| Compound | Functional | Valence offset (film less substrate) [eV] |
|---|---|---|
| I-42m Zr3GeO8(001) on P42/mnm SnO2(100), fit 2 | ML-r²SCAN+rVV10 with HSE06 band edges | -0.09 |
| AlInP2 (100) [zincblende (110)]/ZnGa2O4 (110) interface | ML-r²SCAN+rVV10 with HSE06 band edges | 2.72 |
| Fd-3m MgAl2O4(110) on C2/c Nb2O5(001), fit 2 | ML-r²SCAN+rVV10 with HSE06 band edges | 0.05 |
| In4Se3 (010)/GaAs (100) interface | ML-r²SCAN+rVV10 with HSE06 band edges | 0.02 |
| GaAs (110)/hexagonal CdSe (11-20) interface | ML-r²SCAN+rVV10 with HSE06 band edges | 0.96 |
| BaSrTi2O6 (110) [perovskite (100)]/AlGaN2 (100) [wurtzite (11-20)] interface | ML-r²SCAN+rVV10 with HSE06 band edges | -0.99 |
| BaSe (100)/BaF2 (111) interface | ML-r²SCAN+rVV10 with HSE06 band edges | 4.59 |
| TiPtGe (110)/TiO2 (101) (P4_2/mnm) interface | ML-r²SCAN+rVV10 with HSE06 band edges | 2.46 |